compound & symmetry & case & theory & result \\
\hline
orthorhombic MnSnTe$_3$Se & Pmm2 & - & ML-r2SCAN+rVV10 & K/μ 2.26 \\
NiSnO2 & Pnma & at 300 K & ML-r2SCAN+U & ω at 50% κ$_{ph}$ accumulation 53.0 1/cm \\
monoclinic Cs$_3$BGe$_2$O$_7$ & C2/c & - & ML-DFT (r2SCAN) & estimated change in band gap per unit volumetric strain -3.64 eV \\
rhombohedral Mg$_3$Co$_8$Ge & R3m & - & ML-DFT (r2SCAN) & average interband ε₂ between 800 and 2500 nm 45.0 \\